Estimated by a model fitted to DFT

At the ML-estimated r²SCAN+rVV10 level, the cubic ZnAl2O4 (110)/half-Heusler LiAlSi (110) interface shows a work of separation (WoS) of 1.8 J/m².
At the ML-estimated r²SCAN+rVV10 level, Rh (111) deposited on tugarinovite-type MoO2 (010) (remark: this method has passed no lab check, and failed one on pairs that react) shows an interfacial cleavage energy of 2 J/m².
At the ML-estimated r²SCAN+rVV10 level, F-43m YNiSb(110) on P-4m2 HgCdTe2(100) [zincblende (110)] shows a work of separation (WoS) of 1.7 J/m².
According to ML-estimated r²SCAN+rVV10, the tetragonal RbN3 (101)/rhombohedral KDyS2 (10-11) interface has a work of separation (WoS) of 0.5 J/m².